Sn$_3$SSe$_2$ (Cm) | ML-r2SCAN+rVV10 | lattice contribution to the thermal conductivity at room temperature (directional average, single isotope per element, r2SCAN + BTE): 1.49 W m-1 K-1
TaIr contact on diamond(001) | ML-r2SCAN with HSE06 band edges (remark: this method failed a lab check) | barrier height Φ$_{Bn}$: 4.22 eV
La$_6$Ni$_9$Ir$_2$Pd (P$\bar{3}$m1), neutral missing Ir atom (VIr), Ir-rich regime | ML-r2SCAN | formation energy: 1.62 eV
K$_5$YbMo$_4$O$_{16}$ (51$\bar{1}$) surface (C2/c), from the bulk band edges | ML-HSE06 | ionization potential: 7.82 eV
amorphous Se-S-Ge (30 at.% S and 11 at.% Ge, balance Se) | ML-r2SCAN with HSE06's shift (remark: a learned potential made the glass; this method failed a lab check) | estimated E$_{Tauc}$: 1.83 eV
Ca$_2$YMgNi$_3$RhO$_9$ (Ima2) | ML-r2SCAN+U | conduction-band effective mass: 1.68 m_e
CaSc$_2$O$_4$ (P$\bar{6}$) | ML-r2SCAN | bulk modulus B$_0$: 152 GPa
YbGd$_2$Mn$_2$ZnNi$_3$ (I4/mmm) | ML-r2SCAN | free-carrier plasma frequency: 2.26 eV
amorphous Si66Ta27Ca7 oxynitride with 79% N | ML-r2SCAN (remark: a learned potential made the glass) | dielectric constant κ (static): 12.4
RhBi (Cmcm), (010) surface | ML-r2SCAN+rVV10 | WF: 4.20 eV
Hf$_8$BeZn$_3$Cd$_4$P$_{16}$ (P$\bar{1}$) | ML-r2SCANh | optical dielectric constant: 12.9
KTaO$_3$/NaSbO$_3$ heterostructure, (001) orientation, at the in-plane lattice constant of NaSbO$_3$ | an ML model of a dielectric-dependent hybrid + SOC (remark: this method failed a lab check) | valence band discontinuity ΔE$_v$ (positive if higher in KTaO$_3$): 0.73 eV
Rb2PdTeS (Imm2), (001) surface | ML-RPBE | E$_{ads}$(O) from RPBE: 1.54 eV
Cu$_4$ZrTe$_4$ (I$\bar{4}$2m) | ML-r2SCAN+rVV10 | valence-band hole effective mass: 0.84 m_e
BaCaGa$_2$Sn$_2$ (Cm) | ML-r2SCAN | free-carrier plasma frequency: 2.07 eV
CaAg$_2$GeS$_4$ (I222) | ML-r2SCAN+rVV10 (remark: without LO-TO splitting) | ω$_{max}$(Γ): 388 cm⁻¹